Surrogate-model predictions

Compound	Theory	Remark	W_sep [J/m^2]
Mg₂Sn(110) on a BaS₃(001) substrate	estimated r2SCAN+rVV10	-	1.2
BP(100) on an AgYTe₂(100) substrate	estimated r2SCAN+rVV10	-	1.46
PtCoO₂(11-20) on a Zr₃GeO₈(103) substrate	estimated r2SCAN+rVV10	this method failed a lab check: work of separation	2.05
Y₂C(10-14) on a HfMo₂(100) substrate	estimated r2SCAN+rVV10	-	3.39
La₂O₂S(0001) on a Hf₂N₂S(01-11) substrate	estimated r2SCAN+rVV10	-	1.27
HfS₂(0001) on a trigonal SiO₂(10-10) substrate	estimated r2SCAN+rVV10	-	0.85
ScB₂(11-20) on a BaGeO₃(001) substrate	estimated r2SCAN+rVV10	this method failed a lab check: work of separation	1.52
Pm-3n W(100) on Pm-3m Ca3SnO(100)	estimated r2SCAN+rVV10	this method failed a lab check: work of separation	2.03
P63/mmc Zr(10-10) on Pnma MoGe2(001)	estimated r2SCAN+rVV10	-	3.99
YInO₃(10-10) on a ThOS(001) substrate	estimated r2SCAN+rVV10	-	0.78
Sr₃Ti₂O₇(001) on a Si(110) substrate	estimated r2SCAN+rVV10	-	1.26
bcc W(100) on a BaHCl(001) substrate	estimated r2SCAN+rVV10	this method failed a lab check: work of separation	0.79
NbC(100) on a MnBi(10-10) substrate	estimated r2SCAN+rVV10	-	0.71
NiB(010) on an OsAl₂(001) substrate	estimated r2SCAN+rVV10	this method failed a lab check: work of separation	2.79
ZrB₂(0001) on a rhombohedral MoS₂(0001) substrate	estimated r2SCAN+rVV10	this method failed a lab check: work of separation	2.91
SrPd₂(110) on a LaRu₂(100) substrate	estimated r2SCAN+rVV10	-	2.64
Ir(111) deposited on Ta-terminated Ta₂AlC(0001)	estimated r2SCAN+rVV10	this method has passed no lab check, and failed one on pairs that react	6.31
TiSi₂(010) [Fddd] on a ZnTe(110) substrate	estimated r2SCAN+rVV10	this method failed a lab check: work of separation	1.03
Cu₃TaSe₄(110) on a MoO₃(100) substrate	estimated r2SCAN+rVV10	-	0.44
P21/m TiS3(001) on Pnma BaBr2(001)	estimated r2SCAN+rVV10	-	0.27
C2/m NbTe2(20-1) on R-3 ZnPtF6(01-12)	estimated r2SCAN+rVV10	this method failed a lab check: work of separation	0.35
ZrIr₃(100) on a MgO(100) substrate	estimated r2SCAN+rVV10	this method failed a lab check: work of separation	1.1
KZnF₃(110) on a LaCuOSe(102) substrate	estimated r2SCAN+rVV10	-	0.99
HfC(100) on a HfRu(110) substrate	estimated r2SCAN+rVV10	-	3.06